monoclinic Nb$_2$Ni$_2$O$_7$ (C2/m) by ML-r²SCAN+U -> max. atomic-sphere spin moment m$_s$ 1.7 μ_B
rhombohedral SrNiTi$_2$O$_6$ (R$\bar{3}$) by ML-r²SCAN+U -> max. atomic-sphere spin moment m$_s$ 1.7 μ_B
triclinic MoFe$_3$V$_9$Ra$_6$O$_{36}$ (P$\bar{1}$) by ML-r²SCAN+U -> max. atomic-sphere spin moment m$_s$ 4.0 μ_B
Na3USn2Se6 (C2/m) by ML-r²SCAN+rVV10 -> max. atomic-sphere spin moment m$_s$ 1.4 μ_B
monoclinic VGaO$_3$ (P2$_1$/c) by ML-r²SCAN+U -> max. atomic-sphere spin moment m$_s$ 1.5 μ_B
tetragonal AlAu$_2$Co$_3$ (P4/mmm) by ML-r2SCAN meta-GGA -> max. atomic-sphere spin moment m$_s$ 1.9 μ_B
VRuB3 (Cmcm) by ML-r2SCAN meta-GGA -> max. atomic-sphere spin moment m$_s$ 0.5 μ_B
tetragonal Co$_3$Fe$_2$Ta$_7$Na$_3$O$_{24}$ (I$\bar{4}$) by ML-r²SCAN+U -> max. atomic-sphere spin moment m$_s$ 3.3 μ_B
tetragonal MnMgF$_4$ (I4$_1$/a) by ML-r²SCAN+U -> max. atomic-sphere spin moment m$_s$ 4.3 μ_B
orthorhombic MoCaO$_4$ (Pmn2$_1$) by ML-r²SCAN+U -> max. atomic-sphere spin moment m$_s$ 0.9 μ_B
terbium chromium germanide (TbCr6Ge6) (Amm2) by ML-r2SCAN meta-GGA (remark: 4f moments left out) -> max. atomic-sphere spin moment m$_s$ 2.8 μ_B
monoclinic Cu$_4$Cd$_4$TlAl$_3$Ca$_2$O$_{16}$ (C2/m) by ML-r²SCAN+U -> max. atomic-sphere spin moment m$_s$ 0.7 μ_B
cobaltaustinite (CaCoAsO$_5$H) by ML-r²SCAN+U -> max. atomic-sphere spin moment m$_s$ 2.6 μ_B
monoclinic NH$_5$VSe$_2$O$_7$ (P2$_1$/m) by ML-r²SCAN+U -> max. atomic-sphere spin moment m$_s$ 0.7 μ_B
orthorhombic CoNbSi$_2$ (Pbam) by ML-r2SCAN meta-GGA -> max. atomic-sphere spin moment m$_s$ 0.4 μ_B
Sc3Co2Zn (P4/mmm) by ML-r2SCAN meta-GGA -> max. atomic-sphere spin moment m$_s$ 1.3 μ_B
triclinic AgCu$_2$Cs$_2$B$_{10}$O$_{18}$ (P$\bar{1}$) by ML-r2SCAN meta-GGA -> max. atomic-sphere spin moment m$_s$ 0.7 μ_B
β-CrK$_2$O$_4$ by ML-r2SCAN meta-GGA -> max. atomic-sphere spin moment m$_s$ 1.0 μ_B
monoclinic BiVAlPaCa$_4$O$_{12}$ (P2$_1$/c) by ML-r²SCAN+U -> max. atomic-sphere spin moment m$_s$ 0.9 μ_B
tetragonal W$_7$Cu$_7$TaGd$_8$O$_{11}$ (P4/nmm) by ML-r2SCAN meta-GGA -> max. atomic-sphere spin moment m$_s$ 7.1 μ_B
orthorhombic Fe$_6$Ge$_5$V (Immm) by ML-r2SCAN meta-GGA -> max. atomic-sphere spin moment m$_s$ 2.4 μ_B
MnPt9Ir2 (P4/mmm) by ML-r2SCAN meta-GGA -> max. atomic-sphere spin moment m$_s$ 4.1 μ_B
tetragonal Au$_9$Mn$_2$Y (P4/mmm) by ML-r2SCAN meta-GGA -> max. atomic-sphere spin moment m$_s$ 4.4 μ_B
Cu2HfF8 (I222) by ML-r²SCAN+U -> max. atomic-sphere spin moment m$_s$ 0.8 μ_B
monoclinic BiW$_5$Mn$_4$ (C2/m) by ML-r2SCAN meta-GGA -> max. atomic-sphere spin moment m$_s$ 3.2 μ_B
orthorhombic TiCrSnS$_4$ (Imma) by ML-r2SCAN meta-GGA -> max. atomic-sphere spin moment m$_s$ 2.7 μ_B
Eu5Si2As2 (Cmce) by ML-r²SCAN+rVV10 -> max. atomic-sphere spin moment m$_s$ 6.8 μ_B
rhombohedral ZnIrS$_2$ (R3m) by ML-r2SCAN meta-GGA -> max. atomic-sphere spin moment m$_s$ 0.4 μ_B
tetragonal TaCrSr$_2$O$_6$ (I4/m) by ML-r²SCAN+U -> max. atomic-sphere spin moment m$_s$ 2.4 μ_B
monoclinic V$_5$MnCaSeO$_7$ (P2$_1$) by ML-r²SCAN+U -> max. atomic-sphere spin moment m$_s$ 3.9 μ_B
Cs2ReI6 (Fm-3m) by ML-r²SCAN+rVV10 -> max. atomic-sphere spin moment m$_s$ 2.2 μ_B
Cs8V3Zn3Cu15O22 (P1) by ML-r²SCAN+U -> max. atomic-sphere spin moment m$_s$ 0.7 μ_B